Within ML-r2SCAN, OsTcV2 [Fm-3m] is found to have an electron-phonon resistivity at 300 K of 15.6 micro-ohm cm. Within ML-r2SCAN, scandium trialuminide (ScAl3) [R-3m] is found to have an electron-phonon resistivity at 300 K of 13.8 micro-ohm cm. Ir2VTi3 [P-3m1] was studied in ML-r2SCAN, where its electron-phonon resistivity at 300 K equals 23.3 micro-ohm cm. TbGaSi2Rh [P-3m1] was studied in ML-r2SCAN, where its electron-phonon resistivity at 300 K equals 25.3 micro-ohm cm.